ML estimates for known or invented materials (not calculations)

PdTiO₂ in I4̄ was studied in ML-HSE06, where its estimated band gap Eg equals 0.1 eV. YAl₃N₄ in P3m1 was studied in ML-DD-RSH-CAM with spin-orbit coupling, where its estimated band gap Eg equals 3.9 eV.